This document contains no calculations or measurements, only machine-learned estimates of what each named method would give. Some random noise has been added.

At the ML-HSE06 level, the defect binding energy (pair and separate parts all uncharged, positive means bound) for Ni on a host lattice site paired with a single Cu atom replacing Si at nearest-neighbour distance in Si (Fd-3m) is 0.2 eV.
Based on ML-r2SCAN, the segregation energy per atom (most stable interface position minus a position inside the semiconductor) for the Pt interstitial where NiSi (MnP type) meets Ge(110) (remark: an idealized interface) is estimated at about -2.2 eV.
The value we adopt for the ML-r2SCAN bulk-to-interface segregation energy of an extra Zr atom between lattice sites located at the Ge(111)/TiSi2 boundary (remark: an idealized interface) is -3.13 eV.
When substitutional In where K meets Si(111) (remark: an idealized interface) is treated with ML-r2SCAN, the segregation energy per atom (most stable interface position minus a position inside the semiconductor) is about -1.13 eV.
